Estimates for ideal, clean interfaces

formula; functional; remark; ideal work of separation [J/m^2]
monoclinic Nb₂Se₃ (101̄)/cubic Ta₃Al₂C (110) junction; surrogate r2SCAN+rVV10; -; 1.9
Pm-3m RuAl(100) on P63/mmc Ti2GaN(0001); surrogate r2SCAN+rVV10; -; 6.09
Pb(001) on Ta3N5(011) (pseudobrookite structure); surrogate r2SCAN+rVV10; this method failed its lab check; 0.71
Fm-3m Ag(100) on I41/amd YSi2(101); surrogate r2SCAN+rVV10; -; 1.91
Fm-3m BaO(100) on P-4m2 HgCdTe2(100) [zincblende (110)]; surrogate r2SCAN+rVV10; -; 0.5
orthorhombic Ir₂Si (010)/cubic Ir (110) junction; surrogate r2SCAN+rVV10; -; 5.13
Pt (111)/Ca-terminated CaTiO₃ (010); surrogate r2SCAN+rVV10; this method failed a lab check: a work of adhesion's change between two substrates; 1.27
hexagonal Mg (0001)/B2 TiRe (110) junction; surrogate r2SCAN+rVV10; -; 2.88